Surrogate-model predictions

Formula, Symmetry, Case, Theory, Migration barrier [eV]
HfO2, P21/c, "I migration by the vacancy mechanism, monoclinic, on O's site, paired with a vacancy of O, charge +3", ML-r2SCAN, 2.65